YMoSe3 in P4/mmm
functional: ML-r²SCAN+rVV10
intraband plasma frequency: 3.06 eV

HfTi5In6 in Immm
functional: ML-r2SCAN
intraband plasma frequency: 2.86 eV

ScHfPd in R-3
functional: ML-r2SCAN
intraband plasma frequency: 1.86 eV

TaPd3Rh4 in P4/mmm
functional: ML-r2SCAN
intraband plasma frequency: 5.04 eV

Sr5Ag6In in Immm
functional: ML-r2SCAN
intraband plasma frequency: 3.44 eV

Rh2HfRu3Ga3 in Amm2
functional: ML-r2SCAN
intraband plasma frequency: 3.69 eV

VMo4Se10 in P1
functional: ML-r²SCAN+rVV10
intraband plasma frequency: 0.84 eV

ScAg6Au6 in Immm
functional: ML-r2SCAN
intraband plasma frequency: 5.10 eV

YPd2Au in Fm-3m
functional: ML-r2SCAN
intraband plasma frequency: 5.13 eV

Se3CaPd in Cm
functional: ML-r2SCAN
intraband plasma frequency: 1.89 eV

CaZnY2 in Pnma
functional: ML-r2SCAN
intraband plasma frequency: 1.39 eV

NiPdPt in R3m
functional: ML-r2SCAN
intraband plasma frequency: 6.36 eV

NiAgAl4 in I4/mmm
functional: ML-r2SCAN
intraband plasma frequency: 6.77 eV

BaRh5Na2 in Immm
functional: ML-r2SCAN
intraband plasma frequency: 3.99 eV

Sr6IrIn in Amm2
functional: ML-r2SCAN
intraband plasma frequency: 2.08 eV

Zn5N3 in R-3m
functional: ML-r2SCAN
intraband plasma frequency: 2.42 eV

Ca7Ga6Tc3Pd6 in Fm-3m
functional: ML-r²SCAN, from the Fermi surface
average plasma frequency: 1.98 eV

TiCr9Sb3W3 in Cmmm
functional: ML-r2SCAN
intraband plasma frequency: 2.51 eV

trichromium dicarbide in Cmcm
functional: ML-r2SCAN
intraband plasma frequency: 2.66 eV

Ru4AuGa5 in P4/mmm
functional: ML-r2SCAN
intraband plasma frequency: 5.41 eV

Pt2ZrAl in Fm-3m
functional: ML-r2SCAN
intraband plasma frequency: 5.76 eV

Ta2Ru6B in Fm-3m
functional: ML-r2SCAN
intraband plasma frequency: 5.02 eV

ordered Ta0.5Nb1.5Ga in Cmmm
functional: ML-r2SCAN
intraband plasma frequency: 3.68 eV

BaCu6Si4B4Mo2 in P-31m
functional: ML-r2SCAN
intraband plasma frequency: 3.20 eV